compound, method, remark, estimated optical band gap Eg from the Tauc plot [eV]
glassy Ge₀.₄₉Ti₀.₃₃Pb₀.₁₈Ox, ML-r2SCAN with HSE06's shift, a learned potential made the glass; this method failed a lab check, 4.2
glassy Ti₀.₅₃Nb₀.₂₈Ta₀.₁₉Ox, ML-r2SCAN with HSE06's shift, a learned potential made the glass; this method failed a lab check, 4.1
"glassy As–Te–Se (27 at.% As, 47 at.% Te and 26 at.% Se)", ML-r2SCAN with HSE06's shift, a learned potential made the glass; this method failed a lab check, 0.8
"glassy Zr-Hf-Si-Al-O-N (cation ratio Zr:Hf:Si:Al = 43:23:18:16, N/(N+O) = 0.45)", ML-r2SCAN with HSE06's shift, a learned potential made the glass; this method failed a lab check, 3.5
glassy Nb₀.₃₄Ba₀.₃₄Pb₀.₃₂Ox, ML-r2SCAN with HSE06's shift, a learned potential made the glass; this method failed a lab check, 3.6
"glassy Si-Ti-O-N (cation ratio Si:Ti = 74:26, N/(N+O) = 0.56)", ML-r2SCAN with HSE06's shift, a learned potential made the glass; this method failed a lab check, 3.4
glassy Ta₀.₇₅Mg₀.₂₅Ox, ML-r2SCAN with HSE06's shift, a learned potential made the glass; this method failed a lab check, 4.8
"glassy germanium silicon zirconium oxide (Si/(Ge+Si+Zr) = 0.23, Zr/(Ge+Si+Zr) = 0.14)", ML-r2SCAN with HSE06's shift, a learned potential made the glass; this method failed a lab check, 5.4
amorphous Hf73Si27 oxynitride with 5% N, ML-r2SCAN with HSE06's shift, a learned potential made the glass; this method failed a lab check, 5.0
"glassy Ge–Sb–S (20 at.% Ge, 34 at.% Sb and 46 at.% S)", ML-r2SCAN with HSE06's shift, a learned potential made the glass; this method failed a lab check, 0.8
glassy AlNbOx (Al:Nb = 76:24), ML-r2SCAN with HSE06's shift, a learned potential made the glass; this method failed a lab check, 4.4
glassy Si₀.₅La₀.₅Ox, ML-r2SCAN with HSE06's shift, a learned potential made the glass; this method failed a lab check, 6.2
glassy AlNbOx (Al:Nb = 78:22), ML-r2SCAN with HSE06's shift, a learned potential made the glass; this method failed a lab check, 4.4
glassy Ta₀.₇₂Ti₀.₁₄Te₀.₁₄Ox, ML-r2SCAN with HSE06's shift, a learned potential made the glass; this method failed a lab check, 4.3
amorphous La55Ta31Si14 oxide, ML-r2SCAN with HSE06's shift, a learned potential made the glass; this method failed a lab check, 5.2
"glassy Ge–As–Sb–Te (11 at.% Ge, 50 at.% As, 10 at.% Sb and 29 at.% Te)", ML-r2SCAN with HSE06's shift, a learned potential made the glass; this method failed a lab check, 0.6
glassy Y₀.₆₇Ta₀.₂₈Al₀.₀₅Ox, ML-r2SCAN with HSE06's shift, a learned potential made the glass; this method failed a lab check, 5.1
amorphous H87La13 oxide, ML-r2SCAN with HSE06's shift, a learned potential made the glass; this method failed a lab check, 5.9
"glassy Ge-B-O-N (cation ratio Ge:B = 65:35, N/(N+O) = 0.5)", ML-r2SCAN with HSE06's shift, a learned potential made the glass; this method failed a lab check, 3.7
"glassy Ge–Sb–S (25 at.% Ge, 35 at.% Sb and 40 at.% S)", ML-r2SCAN with HSE06's shift, a learned potential made the glass; this method failed a lab check, 0.6
amorphous B35Sb21Mg16S28, ML-r2SCAN with HSE06's shift, a learned potential made the glass; this method failed a lab check, 1.5
amorphous Fe65P22Mg13 oxide, ML-r2SCAN with HSE06's shift, a learned potential made the glass; this method failed a lab check, 4.1
glassy Hf₀.₄₈Mg₀.₃₄Si₀.₁₈Ox, ML-r2SCAN with HSE06's shift, a learned potential made the glass; this method failed a lab check, 5.8
amorphous Sn63Zn23Ba10In4 oxide, ML-r2SCAN with HSE06's shift, a learned potential made the glass; this method failed a lab check, 2.4
glassy Hf₀.₅₈Al₀.₃₃Pb₀.₀₅Si₀.₀₄Ox, ML-r2SCAN with HSE06's shift, a learned potential made the glass; this method failed a lab check, 5.1
"glassy Al-Si-Hf-O-N (cation ratio Al:Si:Hf = 39:33:28, N/(N+O) = 0.71)", ML-r2SCAN with HSE06's shift, a learned potential made the glass; this method failed a lab check, 3.8
glassy B₀.₄₇Hf₀.₃₄Si₀.₁₅La₀.₀₄Ox, ML-r2SCAN with HSE06's shift, a learned potential made the glass; this method failed a lab check, 6.2
glassy LaTiOx (La:Ti = 82:18), ML-r2SCAN with HSE06's shift, a learned potential made the glass; this method failed a lab check, 4.7
"glassy Ga–In–Ge–Te (52 at.% Ga, 17 at.% In, 20 at.% Ge and 11 at.% Te)", ML-r2SCAN with HSE06's shift, a learned potential made the glass; this method failed a lab check, 0.5
glassy Ti₀.₆₃Ta₀.₂₃Nb₀.₀₈Zr₀.₀₆Ox, ML-r2SCAN with HSE06's shift, a learned potential made the glass; this method failed a lab check, 4.1
"glassy W–Ge–Sb–Se (8 at.% W, 14 at.% Ge, 20 at.% Sb and 58 at.% Se)", ML-r2SCAN with HSE06's shift, a learned potential made the glass; this method failed a lab check, 1.5
"glassy Te-Y-O-N (cation ratio Te:Y = 70:30, N/(N+O) = 0.37)", ML-r2SCAN with HSE06's shift, a learned potential made the glass; this method failed a lab check, 2.9